Surrogate-model predictions for possibly hypothetical materials (not simulated directly).

[ML-r²SCAN] GdPdZn (space group P-62m), (11-21) surface: WF = 3.5 eV
[ML-r²SCAN] Y5As4S(010) slab (space group Immm, #71): WF = 3.2 eV